Estimated by a model fitted to DFT

Within ML-r2SCAN, carbon-vacancy-assisted migration of carbon-site beryllium in diamond-cubic carbon (-2 charge state) is found to have a migration barrier of 4.64 eV. Within estimated r2SCAN, diffusion of interstitial silver in tetragonal zirconia (neutral) is found to have a migration barrier of 1.34 eV.